Rough figures, taken from calculations and perturbed at random

approximate HSE06 run on monoclinic HfO2 (P21/c), vacancy on the Hf sublattice adjacent to substitutional Sn on the Hf site (remark: Sn_Hf–v_Hf(-4) may not be converged; some electrons of Sn_Hf–v_Hf(-6) may be the host's own; Sn_Hf–v_Hf(-6) may not be converged; Sn_Hf–v_Hf can rearrange into a lower defect; the host may rearrange around Sn_Hf–v_Hf(-6)) finished: transition level above valence band (-4/-6) = 4.8 eV